1. Cu2O in Pn-3m, Cr on Cu's site: ML-HSE (remark: further charges may be stable) ε(-/0) − Ev 1.83 eV
2. CPN3 in Pnma, nitrogen antisite on the carbon site: ML-r2SCAN with HSE06 band edges (remark: further charges may be stable) ε(-/0) − Ev 2.40 eV
3. Sr5Ga6O14 in P2_1/c, gallium-site magnesium: ML-HSE (remark: further charges may be stable) ε(-/0) − Ev 0.89 eV
4. CuAl3Ge2Se2 in P-4m2, selenium vacancy: ML-r2SCAN with HSE06 band edges (remark: further charges may be stable) ε(-/0) − Ev 0.79 eV
5. CdGaAsS in R3m, arsenic antisite on the sulfur site: ML-r2SCAN with HSE06 band edges (remark: further charges may be stable) ε(-/0) − Ev 0.25 eV
6. lithium tartrate (C4H4Li2O6) in C2/c, hydrogen-site magnesium: ML-HSE (remark: further charges may be stable) ε(-/0) − Ev 4.19 eV
7. Ca12Al3In2P13 in P2, phosphorus self-interstitial: ML-r2SCAN with HSE06 band edges (remark: further charges may be stable) ε(-/0) − Ev 0.89 eV
8. AgBiSCl2 in Cmcm, sulfur-site nitrogen: ML-r2SCAN with HSE06 band edges (remark: further charges may be stable) ε(-/0) − Ev 0.48 eV
9. ordered CuAlTe1.5Se0.5 in C2, selenium-site bromine: ML-r2SCAN+rVV10 with HSE06 band edges (remark: further charges may be stable) ε(-/0) − Ev 1.65 eV
10. silver niobate (AgNbO3) in Cm, niobium-site silicon: ML-r2SCAN with HSE06 band edges (remark: further charges may be stable) ε(-/0) − Ev 0.76 eV
11. SrHfO3 in Pnma, Co on Hf's site: ML-r2SCAN with HSE06 band edges (remark: further charges may be stable) ε(-/0) − Ev 1.72 eV
12. thallium formate (TlHCO2) in Pnna, thallium-site lead: ML-r2SCAN with HSE06 band edges (remark: further charges may be stable) ε(-/0) − Ev 3.64 eV
13. (NO)(SO3F) in R3m, fluorine vacancy: ML-HSE (remark: further charges may be stable) ε(-/0) − Ev 2.85 eV
14. YAgMgF6 in P4_2nm, yttrium-site zirconium: ML-HSE (remark: further charges may be stable) ε(-/0) − Ev 4.68 eV
15. magnesium orthotellurate (Mg3TeO6) in R-3, oxygen-site carbon: ML-r2SCAN with HSE06 band edges (remark: further charges may be stable) ε(-/0) − Ev 3.96 eV
16. Al3GaAs4 in P3, Mg on Ga's site: ML-DD-RSH-CAM (remark: further charges may be stable) ε(-/0) − Ev 0.06 eV
17. ordered GeSe0.75S0.25 in P-1, selenium-site nitrogen: ML-r2SCAN+rVV10 with HSE06 band edges (remark: further charges may be stable) ε(-/0) − Ev 0.13 eV
18. Bi6WO12 in R-3, hydrogen interstitial: ML-DD-RSH-CAM (remark: further charges may be stable) ε(-/0) − Ev 3.56 eV
19. LaV2O6(IO3) in Pbcm, oxygen-site nitrogen: ML-HSE (remark: further charges may be stable) ε(-/0) − Ev 1.92 eV
20. silicon carbide (SiC) in R3m, silicon-site aluminum: ML-r2SCAN with HSE06 band edges (remark: further charges may be stable) ε(-/0) − Ev 0.41 eV
21. Y2TiO5 in Pnma, titanium vacancy: ML-r2SCAN with HSE06 band edges (remark: further charges may be stable) ε(-/0) − Ev 1.99 eV
22. SrLaAuO3 in Cmcm, lanthanum-site calcium: ML-r2SCAN with HSE06 band edges (remark: further charges may be stable) ε(-/0) − Ev 0.68 eV
23. CuNb3O8 in P2_1/c, oxygen-site nitrogen: ML-r2SCAN with HSE06 band edges (remark: further charges may be stable) ε(-/0) − Ev 0.14 eV
24. Be2Si2AsP3 in C2, Ge on As's site: ML-r2SCAN with HSE06 band edges (remark: further charges may be stable) ε(-/0) − Ev 0.55 eV
25. Ba2BiInS5 in Cmc2_1, bismuth-site tin: ML-HSE (remark: further charges may be stable) ε(-/0) − Ev 1.31 eV
26. Li2TiO3 in P212121, Ga on Ti's site: ML-HSE (remark: further charges may be stable) ε(-/0) − Ev 1.08 eV
27. Si3As2S3 in C2, As vacancy: ML-r2SCAN with HSE06 band edges (remark: further charges may be stable) ε(-/0) − Ev 1.35 eV
28. strontium hydroxide bromide (Sr(OH)Br) in Pnma, bromine self-interstitial: ML-HSE (remark: further charges may be stable) ε(-/0) − Ev 2.26 eV
29. Zn3WN4 in Pmn2_1, nitrogen-site oxygen: ML-HSE (remark: further charges may be stable) ε(-/0) − Ev 3.39 eV
30. magnesium chloride fluoride (MgClF) in P4/nmm, fluorine-site sulfur: ML-HSE (remark: further charges may be stable) ε(-/0) − Ev 3.40 eV
31. Sr2PN3 in Cmcm, strontium-site sodium: ML-HSE (remark: further charges may be stable) ε(-/0) − Ev 0.14 eV
32. Cd4Te3Se in P-43m, N on Te's site: ML-r2SCAN+rVV10 with HSE06 band edges (remark: further charges may be stable) ε(-/0) − Ev 0.05 eV